ML-r2SCAN meta-GGA predicts that a neutral vacancy on the N sublattice in Ca9Si2GeN3 (space group P1) (under nitrogen-rich conditions) has a defect formation enthalpy ΔH_f of 2.41 eV.

an ML model of the study of a defect (r²SCAN+rVV10, against HSE06's band edges) predicts that F in an interstitial position in K2Zn13S14 (space group P-4m2) (remark: further charges may be stable) has a formation energy of the defect with the Fermi level at mid-gap, under growth conditions that favour it of 0.58 eV.

ML-r²SCAN+rVV10 with HSE06 band edges gives 1L-GaTe on a Pd(111) electrode (remark: this method failed a lab check) an n-type Schottky barrier height of 0.97 eV.

ML-r2SCAN meta-GGA predicts that Pd4CuAs2 (space group P4/mmm) has a plasma frequency of 5.28 eV.

ML-r²SCAN+rVV10 predicts that As14Ge30Se23Te33 glass (remark: a learned potential made the glass) has a formation energy E_f of -0.01 eV/atom.

ML-HSE06 hybrid DFT gives RbCdVBr6 (space group C2) an estimated E_g of 2.70 eV.

ML-r2SCAN meta-GGA gives the (111) surface of Ba2MgReO6 (space group Fm-3m) a work function φ of 1.96 eV.

ML-r²SCAN+D3 gives Sb22Se6Si34Te38 glass (remark: a learned potential made the glass) an energy of formation of 0.02 eV/atom.

ML-r²SCAN+rVV10 with HSE06 band edges gives the NiSi2(111)/CaCrO4(110) contact (remark: this method failed a lab check) an n-type Schottky barrier height of 0.30 eV.

ML-r2SCAN meta-GGA predicts that Au with Ga in solid solution (600 K) has a grain boundary segregation free energy of -0.29 eV.

ML-DD-RSH-CAM with spin-orbit coupling predicts that calcium aluminum silicon nitride (CaAlSiN3) (space group Cc) has an estimated E_g of 5.84 eV.

ML-r²SCAN+rVV10 with HSE06 band edges predicts that 1L-GaTe on a Nb(100) electrode (remark: this method failed a lab check) has an n-type Schottky barrier height of 1.19 eV.